Estimates, from a fitted model

For each compound: ML-estimated atomic volume [Å³]; ML-estimated thermal conductivity [W m⁻¹ K⁻¹]; ML-estimated CTE [10⁻⁶ K⁻¹]; ML-estimated polycrystalline bulk modulus [GPa]
Li4H2RuN6O13, 10.97 1.6 30.5 23.7
Rb5AuSe12, 32.0 0.55 29.7 17.9
ReAsC24S2N2O4, 16.72 5.6 15.6 16.8
GdGa(SbO4)2, 12.18 5.9 5.9 168
F7MnTl3, 17.28 0.66 25.2 30.8
Li2VK6O6, 16.86 1.3 24.0 41.0
Li2NiS2, 15.32 3.2 21.2 50
Er2Se5O13, 14.67 1.6 18.3 38.6
Ba4Ga2FeSe6F4, 23.4 1.3 15.2 48.2
Dy5Al12Cd5Co4Si6, 17.66 22 11.6 99
Sc4Al2Mo12S19, 17.97 2.4 10.0 107
Ca0.06Yb0.94HgPb (P6_3/mmc), 26.7 9 20.9 49.9
C3Cr2Y2, 13.34 9 8.6 155
Rb3V5Te4H8O24, 13.28 1.1 19.8 34.4
Nd4Ga2O9, 15.42 4.0 8.1 122
Ba2CrAgS4, 24.1 0.9 13.7 51
V4Pd2S, 13.96 3.0 11.3 178
CsLuP2Li7, 22.8 7.2 26.6 19.6
K4ZnCl6, 28.0 1.0 36.1 17.0
Hg5Ru2, 19.93 13 16.2 94
HfZrS4, 22.6 5.8 12.4 36.9
Te3P2O12, 13.56 3.1 11.2 53
Cs2KYbCl6, 33.5 0.9 26.4 19.7
SbH10C6Br2O6, 12.03 1.4 27.6 12.0
LaSi3, 19.57 19 12.5 79
Nb2Cr3O14, 14.68 3.8 13.0 31.8
SrPb(PO4)(OH), 13.43 1.2 15.8 58
NaSbC4S4Br4, 25.3 1.0 27.5 10.2
SrP2Ag2, 20.3 8 16.7 66
RbCl6O2, 25.4 1.0 39.7 10.2
CsNd2CuS4, 25.8 1.1 15.3 51
K3Si4Pd, 27.6 1.8 25.4 25.5